At the ML-r2SCAN+rVV10 with HSE06 band edges level, the Pd(Se) defect in PdIn2SiSe6 (#144) (growth conditions most conducive to defect formation) (remark: further charges may be stable) shows a defect formation enthalpy with the Fermi energy at midgap of 1.46 eV. According to ML-r2SCAN+rVV10 with HSE06 band edges, Se vacancy in B15AsSe16 (Cm) (in the growth that favours it most) (remark: further charges may be stable) has a defect formation enthalpy with the Fermi energy at midgap of 3.17 eV.